# Predictions of a model fitted to DFT for known or invented materials (not first-principles results)

Task: estimate the ML-r2SCAN+U and HSE06 result for orthorhombic O12W2Y5 (space group Pmn2_1, #31).
Answer: electronic part of the polarisability (αel) 31.0 Å³ per formula unit